Machine-learning estimates for real and hypothetical materials (not simulated directly)

ML-r2SCAN with HSE06 band edges predicts that YRh on GaAs(110) (remark: this method failed a lab check) has an electron barrier of 0.47 eV.

ML-r2SCAN with HSE06 band edges predicts that a ScIr/6H-SiC(0001) Schottky junction (remark: this method failed a lab check) has an electron barrier of 1.13 eV.